Learned estimates of DFT results for real and hypothetical materials (not first-principles results)

formula, space group, case, functional, remark, result
CaInSbTe, R3m, -, ML-DFT-HSE06, -, predicted least direct gap 1.11 eV
Ca5Bi3, P63/mcm, -, ML-r2SCAN+rVV10, -, interband ε2 (1.5 eV) 5.87
Sc6Ga9Cu5Pd7Au6, I-4m2, -, ML-DFT-r2SCAN, -, absorption of a small sphere in water (700 to 1350 nm) 5.18 μm²/μm³
layered perovskite Ca3Ti2O7 (110) on orthorhombic PdF4 (100), -, -, ML-r2SCAN+rVV10, -, shortest distance across 1.95 Å
yttrium aluminium monoclinic, P21/c, "N_O center, under the most favorable growth conditions for the defect", ML-r2SCAN with HSE06 band edges, further charges may be stable, formation energy with Fermi level at valence band top (charge 0) 2.49 eV
AlFe3B12Te24, P-1, -, ML-DFT-r2SCAN, -, density 5.22 g/cm³
BaH2SiP4O14, P-1, -, ML-r2SCAN shifted to the HSE06 gap, -, predicted onset above band gap 0.826 eV
TiNb2Fe6Sn3, Immm, -, ML-DFT-r2SCAN, -, Young's modulus 208 GPa
NaInGeSe4, Pnma, -, ML-r2SCAN+rVV10, -, density 4.65 g/cm³
CaNi(TiO3)2, R-3, -, ML-r2SCAN+U, -, hole mass (along c) 12.3 m_e
CoHf3N4, I-42m, -, ML-DFT-r2SCAN, -, mean interband ε2 from 800 to 2500 nm 16.1
Pd3Tl2SeAs, R3m, -, ML-DFT-r2SCAN, -, magnetic moment 0.000 μB/atom